- AgTaP2Se6 (space group P1), Ag migration by the interstitial mechanism, charge: 1, path: the easiest: ML-r2SCAN+rVV10 on a learned potential's paths activation energy for migration 0.4 eV
- MgGeSe (space group P21/c): ML-DFT-r2SCAN electron effective mass m* 0.26 m₀